non-crystalline P-Zn-In-O (cation ratio P:Zn:In = 43:32:25) by ML-r2SCAN+rVV10 (remark: a learned potential made the glass) => Young's modulus of elasticity 72 GPa
amorphous nickel-gallium-boron (77 at.% Ni, 9 at.% Ga and 14 at.% B) by ML-r²SCAN (remark: a learned potential made the glass; the modulus is about 15% above a fully relaxed glass's) => Young's modulus of elasticity 121 GPa
non-crystalline Hf$_{31.6}$Al$_{2.9}$Mg$_{1.4}$O$_{54.5}$N$_{9.6}$ by ML-r2SCAN+rVV10 (remark: a learned potential made the glass) => Young's modulus of elasticity 157 GPa
non-crystalline Si-B-Al-O (cation ratio Si:B:Al = 71:15:14) by ML-r2SCAN+rVV10 (remark: a learned potential made the glass) => Young's modulus of elasticity 62 GPa